Formula & Space group & System & Theory & Remark & Result \\
\hline
Ba$_{2}$WO$_{3}$F$_{4}$ & #9 & - & ML-DFT (r2SCAN) & without LO-TO splitting & top optical phonon 948 cm⁻¹ \\
Ia-3 Pr2O3(100) on F-43m InP(111)A, fit 3 & - & - & ML-r²SCAN+rVV10 with HSE06 band edges & 4f levels left out & valence offset (film less substrate) -2.3 eV \\
Nb3Ga2N & P4132 & (210) surface & ML-DFT (r2SCAN) & - & work function 3.9 eV \\
monolayer GaTe/AuAl$_{2}$(111) interface & - & - & ML-r²SCAN+rVV10 & - & unrelaxed work of separation 0.4 J/m² \\
CsCeTlGe4BiO12 & P1 & - & ML-hybrid DFT (HSE06) & - & estimated band gap 2.8 eV \\
interface of LaScO$_{3}$ with LaLuO$_{3}$, pseudomorphic on LaSc$_{0.5}$In$_{0.5}$O$_{3}$(001) & - & - & an ML model of a dielectric-dependent hybrid with spin–orbit coupling & this method failed a lab check & electron barrier from the first layer into the second 0.8 eV \\
GaSe$_{2}$ & #129 & - & ML-r²SCAN+rVV10 & - & energy of formation -0.4 eV per atom \\
melt-quenched amorphous Ga$_{7}$As$_{31}$Se$_{62}$ (at.%) & - & - & ML-r²SCAN+D3 & a learned potential made the glass & formation energy -0.1 eV/atom \\
CaBi$_{2}$F$_{8}$ & #12 & - & ML-DFT (r2SCAN) & - & mean electron mass 1.2 electron masses \\
CuMnTiSe4 & Imma & migration of the Cu vacancy, path: the easiest & ML-r²SCAN on a learned potential's paths & - & migration barrier 0.5 eV \\
ThZnNiSnPo & P21/c & - & ML-hybrid DFT (HSE06) & - & estimated band gap 0.0 eV \\
La$_{6}$GeSe$_{5}$(100) slab & #12 & - & ML-DFT (r2SCAN) & - & work function 2.4 eV \\
HfW2 on c-BN(110) & - & - & ML-r²SCAN with HSE06 band edges & this method failed a lab check & electron barrier 3.3 eV \\
body-centered cubic V & - & isolated Sr impurity & ML-DFT (r2SCAN) & - & heat of solution from its element 4.6 eV \\
Ba$_{3}$Ni$_{8}$Sn$_{3}$(010) slab & #58 & - & ML-DFT (r2SCAN) & - & work function 2.4 eV \\
PtZrO4 & Imma & temperature: 300 & ML-DFT (r2SCAN) & - & mean lattice thermal conductivity with one isotope of each element at 300 K by the Boltzmann equation in r2SCAN 20 W/(m K) \\
GaN covered by a-Sn$_{0.9}$Hf$_{0.1}$O$_{2}$ & - & - & ML-r²SCAN with hybrid band edges & a learned potential made the glass; this method failed a lab check & electron barrier -1.0 eV \\
melt-quenched amorphous Ge$_{40}$Si$_{9}$Te$_{21}$Se$_{30}$ (at.%) & - & - & ML-r²SCAN+rVV10 & a learned potential made the glass & formation energy -0.1 eV/atom \\
Cs$_{6}$K$_{3}$Tl$_{3}$Au$_{12}$S$_{13}$ & #2 & - & ML-r²SCAN and r²SCAN+rVV10 & - & static permittivity 9 \\
BaRuIn$_{2}$(010) slab & #63 & - & ML-RPBE & - & adsorption energy of O by RPBE -0.7 eV \\
ZrPt$_{3}$ contact on GaAs(110) & - & - & ML-DFT (r2SCAN) & - & interface energy 0.9 J/m² \\
Rb$_{2}$AgO(NO$_{3}$) & #167 & - & ML-DFT (r2SCAN) & - & mean electron mass 1.6 electron masses \\
Ag4SiSe4 & Cm & - & ML-DFT (r2SCAN) & - & static permittivity 14 \\
HfMnCo$_{4}$Al$_{2}$(102) slab & #123 & - & ML-RPBE & - & adsorption energy of C by RPBE 1.0 eV \\